crystal, space group, method, C11 [GPa]
Mg2O5Se, #12, ML-r2SCAN, 108
LiNa5B6O12, #5, ML-r2SCAN, 105
Bi4PS3, Cmmm, ML-r2SCAN, 92
V2Ge4Te6Pt, #6, ML-r2SCAN, 86
Ti5Ge2C3, R-3m, ML-r2SCAN, 352
CuCo3ZnSiO7, #5, ML-r²SCAN+U, 217
La2Ge2Zn, Immm, ML-r2SCAN, 123
Li2BaTe2, I4/mmm, ML-r²SCAN+rVV10, 61
FePtCu2, I-4m2, ML-r2SCAN, 245
Mg2Sn2AsP3, C2, ML-r2SCAN, 96
Au2RhAg2Mg2, #160, ML-r2SCAN, 179
Sr3RhLa4, #123, ML-r2SCAN, 39
CaSc2Rh3, P4/mmm, ML-r2SCAN, 188
SrCaNi2Si2, P4mm, ML-r2SCAN, 128
Ti2Zr2S, I4/mmm, ML-r2SCAN, 172
InCu3Sr2, #69, ML-r2SCAN, 64
C22H24N2NiO8, #2, ML-r²SCAN+rVV10, 36
Sn4Ir6Y, #49, ML-r2SCAN, 276
HfTi2S6, P-3m1, ML-r²SCAN+rVV10, 158
Sc3Sb2Te, Immm, ML-r²SCAN+rVV10, 138
CaNdMnFeO6, Pc, ML-r²SCAN+U, 315
SnTiAg6S8, #216, ML-r2SCAN, 63
Sc7O3N4, #166, ML-r2SCAN, 408
NiBa2Ge2O7, #113, ML-r²SCAN and HSE06, 138
Mg4Ca2Sr3Ba9, #136, ML-r2SCAN, 22
BiGaPt2Ti2, #122, ML-r²SCAN+rVV10, 195
In5LiY4, #123, ML-r2SCAN, 70
CuCr(PO4)2, C2/m, ML-r²SCAN+U, 178
Co2Ti2CeO8, #62, ML-r²SCAN+U, 234
Rh6Ga5Sn, Cmmm, ML-r2SCAN, 303
Mn4OSiN2, P-6m2, ML-r2SCAN, 223
AuNi4Sc5, #123, ML-r2SCAN, 174